ML-r²SCAN predicts that melt-quenched amorphous tantalum-hafnium-iridium-lanthanum (44 at.% Ta, 27 at.% Hf, 20 at.% Ir and 9 at.% La) (remark: a learned potential made the glass) has an avg. bond length of 3.05 angstrom. ML-r²SCAN predicts that Zr3Ru2Zn (P4/mmm) has a width of the energy range where the principal components of Re ε differ in sign of 0.00 eV. ML-r2SCAN with HSE06 band edges predicts that zinc on the sulfur site in MgZn3S4 (I-42m) (remark: further charges may be stable) has a (0/-) thermodynamic transition level below the conduction band edge of 0.4 eV. ML-r²SCAN predicts that Sn2Fe3CuAs4 (P-4m2) has a ħω_p (max) of 2.9 eV.